Machine-learning estimates for real and hypothetical materials

* Ba4MgCu3S9 (Pm-3n): ML-r²SCAN mean phonon frequency 165 cm-1
* InSb3O6 (P31): ML-r2SCAN+rVV10 gap slope with pressure -70 meV/GPa
* RhGaS (I4/mmm): ML-r²SCAN interband ε2 (0.5 eV) 18
* Sr2LuNbO6 (P21): ML-r²SCAN electron density of states mass 1.8 m_e